Values estimated by a neural network for possibly hypothetical materials (not simulated directly).

We ran ML-r²SCAN on the Au(Li) alloy at 750 K and found that its Gibbs energy of GB segregation is -0.1 eV. We ran ML-r²SCAN on the Ag(O) alloy at 400 K and found that its Gibbs energy of GB segregation is -0.4 eV. We ran ML-r²SCAN on the Mo(N) alloy at 500 K and found that its Gibbs energy of GB segregation is -2.2 eV. We ran ML-r²SCAN on the Ti(Br) alloy at 650 K and found that its Gibbs energy of GB segregation is -0.5 eV. We ran ML-r²SCAN on Sr in hcp Co at 600 K and found that its Gibbs energy of GB segregation is -1.9 eV. When the Pt(W) alloy at 850 K is calculated with ML-r²SCAN, the Gibbs energy of GB segregation is 0.0 eV. We ran ML-r²SCAN on the Pd(Cr) alloy at 600 K and found that its Gibbs energy of GB segregation is -0.1 eV. When the Ir(Tc) alloy at 650 K is calculated with ML-r²SCAN, the Gibbs energy of GB segregation is -0.1 eV. When the Ru(I) alloy at 600 K is calculated with ML-r²SCAN, the Gibbs energy of GB segregation is -1.4 eV. When the Cu(Ti) alloy at 400 K is calculated with ML-r²SCAN, the Gibbs energy of GB segregation is -0.5 eV. When Mo in Rh at 850 K is calculated with ML-r²SCAN, the Gibbs energy of GB segregation is -0.2 eV. We ran ML-r²SCAN on the Ta(Y) alloy at 800 K and found that its Gibbs energy of GB segregation is -0.9 eV. We ran ML-r²SCAN on the Ni(Sb) alloy at 700 K and found that its Gibbs energy of GB segregation is -0.7 eV. When the Cu(In) alloy at 850 K is calculated with ML-r²SCAN, the Gibbs energy of GB segregation is -0.5 eV. When the Ni(Mo) alloy at 650 K is calculated with ML-r²SCAN, the Gibbs energy of GB segregation is -0.3 eV. We ran ML-r²SCAN on the Cu(Rh) alloy at 850 K and found that its Gibbs energy of GB segregation is -0.1 eV. We ran ML-r²SCAN on the Cu(Sc) alloy at 900 K and found that its Gibbs energy of GB segregation is -0.8 eV. We ran ML-r²SCAN on Be in an hcp Co matrix (T = 450 K) and found that its Gibbs energy of GB segregation is -0.3 eV. When the Al(Be) alloy at 750 K is calculated with ML-r²SCAN, the Gibbs energy of GB segregation is -0.4 eV. We ran ML-r²SCAN on the Ir(Zr) alloy at 600 K and found that its Gibbs energy of GB segregation is -0.8 eV. When the Cu(N) alloy at 800 K is calculated with ML-r²SCAN, the Gibbs energy of GB segregation is -0.6 eV. We ran ML-r²SCAN on Cd in Al at 900 K and found that its Gibbs energy of GB segregation is -0.4 eV. We ran ML-r²SCAN on the Pt(Al) alloy at 700 K and found that its Gibbs energy of GB segregation is 0.0 eV. When the Rh(Pt) alloy at 500 K is calculated with ML-r²SCAN, the Gibbs energy of GB segregation is -0.2 eV.